S on P's site in ZnGeP2 (I-42d) (in the growth that favours it most) was studied in ML-r2SCAN with HSE06 band edges (remark: further charges may be stable), where its formation energy for EF in the middle of the band gap equals 1.18 eV. orthorhombic Er2InIr2 (Immm) was studied in ML-DFT (r2SCAN), where its rigidity modulus equals 41.2 GPa. The (0001) surface of Ba2P2S6 (P-3m1) was studied in ML-r2SCAN+rVV10, where its ionization potential (IP) equals 5.79 eV. orthorhombic CuFe2PdSi (Cmc21) was studied in ML-DFT (r2SCAN), where its Drude plasma frequency equals 3.94 eV. Within ML-DFT (r2SCAN), a dilute Cu solute in Cr (Im-3m) is found to have a solution energy relative to the elemental solute of 0.90 eV. Within ML-r2SCAN, quasi-harmonic to first order, hexagonal PaSnTc (P-6m2) is found to have a r²SCAN orientation-averaged coefficient of linear thermal expansion at 300 K of 8.7 10⁻⁶/K. trigonal BeCaHP (P3m1) was studied in ML-hybrid DFT (HSE06), where its estimated electronic band gap equals 2.18 eV. the 6H-SiC (0001)–NbZn3 interface was studied in ML-r2SCAN with HSE06 band edges (remark: this method failed a lab check), where its electron Schottky barrier equals 1.00 eV. A (111) slab of monoclinic AsAu2ScSi2 (P21/c) was studied in ML-RPBE, where its DFT (RPBE) adsorption energy for H* equals -0.25 eV. Within ML-r2SCAN with HSE06 band edges, the GaN (000-1)–HfOs interface (remark: this method failed a lab check) is found to have an electron Schottky barrier of 1.13 eV. Within ML-r2SCAN+rVV10 with HSE06 band edges, the I4/mmm XeF2 (101)/P-3m1 Ag2BaS2 (0001) heterointerface is found to have a valence band offset (XeF2 relative to Ag2BaS2) of -2.60 eV. a P63/mmc NiSb (10-11)/Fm-3m KF (100) Schottky contact was studied in ML-r2SCAN+rVV10 with HSE06 band edges (remark: this method failed a lab check), where its electron Schottky barrier equals 3.01 eV. Within ML-DFT (r2SCAN), largely disordered PbTi on a-HfO2, with 7 interfacial O atoms per nm² (remark: a learned potential made the glass; this method failed a lab check) is found to have an effective work function (EWF) of 4.10 eV. glassy niobium aluminum titanium oxide (Al/(Nb+Al+Ti) = 0.31, Ti/(Nb+Al+Ti) = 0.23) was studied in ML-DFT (r2SCAN) (remark: a learned potential made the glass), where its static dielectric constant equals 18.8. A (100) slab of tetragonal ordered GaSb0.5P0.5 (P-4m2) was studied in ML-r2SCAN+rVV10, where its specific surface energy equals 0.74 J/m^2. Within ML-r2SCAN+D4, monoclinic AgInSe8SnTe2 (Pm) is found to have an estimated electronic band gap of 0.18 eV.